Machine-learning estimates, not calculations

When the 1NN complex of As occupying one Si site with a vacant Si site in orthorhombic Si2N2O is calculated with ML-HSE06 (remark: shallow levels aren't counted), the thermodynamic charge transition level (+1/0) from the valence band is 1.75 eV.
When the Sc_Zr-V_Hf complex in Hf0.5Zr0.5O2 in hafnia's polar orthorhombic form, with Hf and Zr in alternate (001) planes is calculated with ML-predicted HSE06 (remark: shallow levels aren't counted), the transition level above valence band (-2/-3) is 1.95 eV.
We ran surrogate HSE06 on Ca replacing a W atom paired with In at a W site in bulk 2H-WSe2 (remark: shallow levels aren't counted) and found that its thermodynamic -1/-2 level above the valence band is 0.73 eV.
We ran ML-estimated HSE06 on the C_Sb-Si_Sb complex in zinc-blende GaSb and found that its binding energy (positive if they attract) (C_Sb(-1) + Si_Sb(-1) → C_Sb–Si_Sb(-2)) is -0.32 eV.
When substitutional Li on the In site directly beside substitutional Se on the O site in bixbyite In2O3 is calculated with surrogate HSE06 (remark: shallow levels aren't counted), the +2/0 level, VBM-referenced is 1.73 eV.
We ran ML-predicted r2SCAN on B interstitial [0] in SiGe, ordered as zinc blende (the real alloy is random) and found that its long-range migration barrier is 0.74 eV.
When F on the O site next to interstitial K in β-Ga2O3 is calculated with estimated HSE06, the binding energy evaluated at mid-gap is -0.36 eV.
We ran ML-predicted HSE06 on F on Si's site next to Mg on Si's site in 4H-SiC (remark: shallow levels aren't counted) and found that its CBM-referenced depth of ε(+1/0) is 2.1 eV.
When As(i)(+3) in TiO2 (rutile) is calculated with surrogate HSE06, the energy barrier for diffusion (excluding formation) is 1.17 eV.
We ran ML-predicted HSE06 on the first-neighbour pair formed by Cl on the N sublattice and a vacancy on the N sublattice in cubic BN (remark: shallow levels aren't counted) and found that its location of ε(+3/+2) above the valence band edge is 2.45 eV.
When the Ga_Zn substitutional defect next to Re at a site normally held by Zn in wurtzite ZnO is calculated with ML-predicted HSE06 (remark: shallow levels aren't counted), the thermodynamic +4/+3 level above the valence band is 0.73 eV.
When the interstitial Fe atom in the +1 charge state in monoclinic ZrO2 is calculated with ML-predicted r2SCAN, the diffusion barrier is 2.7 eV.